Learned estimates of DFT results for real and hypothetical materials

| compound | symmetry | system | theory | remark | result |
|---|---|---|---|---|---|
| Mg8Zr10NiIr | P4/nmm | - | ML-DFT-r2SCAN | - | absorptive part of the interband relative permittivity at 5 eV 6.4 |
| SrCoGa6 | P4/mmm | - | ML-DFT-r2SCAN | - | largest local moment 1.0 Bohr magnetons |
| MnCrPaO6 | P4_2nm | - | ML-r2SCAN+U | - | vibrational free energy F_vib at T = 298 K 48 meV/atom |
| Mn2V2O7 | P-1 | - | ML-r2SCAN+U | - | largest local moment 4 Bohr magnetons |
| Nb2Pt3Zn | Pma2 | - | ML-DFT-r2SCAN | - | Im(ε) at 633 nm 26 |
| AsO2 | P21 | (10-1) surface | ML-r2SCAN+rVV10 | - | estimated Eg,surf 3.3 eV |
| In0.5625Ga0.4375As–In0.125Al0.875As0.5Sb0.5 heterointerface on a (110) In0.375Al0.625Sb substrate | - | - | ML-HSE06 + spin-orbit coupling | - | estimated band gap Eg of In0.125Al0.875As0.5Sb0.5 0.9 eV |
| Cd7Bi3I15Cl | P2_1/m | - | ML-r2SCAN+rVV10 | - | stiffness coefficient c66 8 GPa |
| Ti2Ag2O | R-3m | - | ML-DFT-r2SCAN | probably metallic, and in good metals electrons carry most of the heat | amorphous limit of the lattice thermal conductivity 0.9 W m-1 K-1 |
| Sn2AlTaO6 (111) | P2_1/c | - | ML-DFT-r2SCAN | - | energy of filled surface states above the top of the valence band 0.20 eV |
| Rb6Te2O9 | C2/c | - | ML-DFT-r2SCAN | - | estimated change in the smallest direct energy gap per unit volumetric strain -1.9 eV |
| In0.25Ga0.75As–In0.5Al0.125Ga0.375As heterointerface on a (001) InAs0.625P0.375 substrate | - | - | ML-HSE06 + spin-orbit coupling | - | estimated band gap Eg of In0.5Al0.125Ga0.375As 0.60 eV |